Approximate values from a learned model for possibly hypothetical materials (not calculations):

[ML-r²SCAN] Rb5NpS6(110) in C2/m, from the bulk band edges: ionization potential = 3.91 eV
[ML-r²SCAN] Zr7SiC4N4 in P-1, Si–Zr antisite pair, charge: 0: energy to exchange two nearby atoms = 3.61 eV
[ML-r2SCAN+rVV10 with HSE06 band edges] 1L SnSe supported on Pb(100) (remark: this method failed a lab check): electron barrier = 0.65 eV
[ML-r2SCAN+rVV10] CdSbBr in Cmcm: shear modulus = 10.2 GPa
[ML-r²SCAN] a-Cu0.67La0.19Au0.14 (remark: a learned potential made the glass): formation energy = -0.19 eV/atom
[ML-r2SCAN+rVV10] RbZn5AgTe2Se8 in Imm2: hole mass = 0.81 m_e
[ML-r2SCANh] CuOsO3 in I4122: predicted band gap = 0.60 eV
[ML-r2SCAN with HSE06 band edges] diamond(001)/WNi4 interface (remark: this method failed a lab check): electron barrier = 4.43 eV
[ML-r²SCAN] Ca3Ga4Co2Os in P31m: plasma frequency = 2.41 eV
[ML-r2SCAN on a learned potential's paths] Na6ZnO4 in P63mc, oxygen vacancy migration, ion charge: -2, path: the easiest: migration barrier = 1.13 eV
[ML-r2SCAN+rVV10] Ni3RuSb3 in Cmcm: predicted band gap = 0.00 eV
[ML-r2SCAN+rVV10 with HSE06 band edges] P63/mmc LiO(0001) on P41212 TeO2(101): valence offset (film less substrate) = 1.88 eV
[ML-r2SCAN+rVV10] ordered LiIn0.125Ga0.875O2 in P2: shear modulus = 53 GPa
[ML-r²SCAN] Pd7S4 in P21212, neutral Pd vacancy, Pd-rich: defect formation energy = 0.85 eV
[ML-r2SCAN+rVV10] Cu3Pt3Te8 in R-3m: energy of formation = -0.21 eV per atom
[ML-r²SCAN] Li3Ag2AuIn4Al2O12(130) in Cmcm: ionization potential = 4.91 eV